Approximate values: calculated results with some random noise added.

For the rhombohedral NdAlO3(10-14)/cubic KHgF3(110) interface (remark: 4f levels left out), the approximate r²SCAN+rVV10 with HSE06 band edges conduction offset (film less substrate) is about 3.85 eV.
The approximate r²SCAN+rVV10 with HSE06 band edges value of the conduction offset (film less substrate) for the monoclinic La2Si2O7(011)/cubic BeSe(100) interface is 1.34 eV.
The approximate r²SCAN+rVV10 with HSE06 band edges functional places the conduction offset (film less substrate) for the orthorhombic LaScO3(100)/tetragonal InGaSb2(100) [zincblende (110)] interface at 2.37 eV.
We report the approximate r²SCAN+rVV10 with HSE06 band edges conduction offset (film less substrate) for P-4m2 InGaAs2(001) [zincblende (100)] on Pnnm FeAs2(101) as -0.9 eV.
The approximate r²SCAN+rVV10 with HSE06 band edges data give the conduction offset (film less substrate) for F-43m BN(110) on Pnma P2O5(100) as 1.97 eV.
In the case of the cubic ZnSe(110)/tetragonal AgAlS2(101) interface, the conduction offset (film less substrate) from approximate r²SCAN+rVV10 with HSE06 band edges is about -0.03 eV.
With the approximate r²SCAN+rVV10 with HSE06 band edges functional, the conduction offset (film less substrate) for the cubic C(110)/cubic La2Hf2O7(110) interface works out to 1.13 eV.
If you need the conduction offset (film less substrate) for Pnma MoO3(100) on R-3m Ba3V2O8(01-12), approximate r²SCAN+rVV10 with HSE06 band edges gives -3.98 eV.
Turning to the trigonal CaMg2As2(0001)/rhombohedral YOF(0001) interface, the approximate r²SCAN+rVV10 with HSE06 band edges conduction offset (film less substrate) amounts to 0.14 eV.
The table lists the approximate r²SCAN+rVV10 with HSE06 band edges conduction offset (film less substrate) for the rhombohedral MoS2(0001)/zinc-blende AlSb(111)B interface as about -0.83 eV.
Our approximate r²SCAN+rVV10 with HSE06 band edges estimate of the conduction offset (film less substrate) for the tetragonal Ca4Sb2O(001)/orthorhombic TlF3(010) interface is about 2.10 eV.
For the orthorhombic NiFe2O4(100) [spinel (110)]/tetragonal AlInAs2(112) [zincblende (110)] interface, the approximate r²SCAN+rVV10 with HSE06 band edges conduction offset (film less substrate) is -0.15 eV.
The approximate r²SCAN+rVV10 with HSE06 band edges value of the conduction offset (film less substrate) for P-4m2 CdZnTe2(100) [zincblende (110)] on P63/mmc InGaO3(10-12) is about 1.28 eV.
Going by approximate r²SCAN+rVV10 with HSE06 band edges, the conduction offset (film less substrate) for the monoclinic As2S3(010)/cubic Cs2PbCl6(110) interface should be about 2.1 eV.
The table lists the approximate r²SCAN+rVV10 with HSE06 band edges conduction offset (film less substrate) for the cubic CdS(110)/orthorhombic Sb2Se3(100) interface as about 0.44 eV.
The entry for P63/mmc MoTe2(0001) on I-42d MgSiAs2(100) records the approximate r²SCAN+rVV10 with HSE06 band edges conduction offset (film less substrate) as -0.4 eV.
The value we adopt for the approximate r²SCAN+rVV10 with HSE06 band edges conduction offset (film less substrate) of P2/c Lu2WO6(001) on Pnma YFeO3(100) is about 0.84 eV.
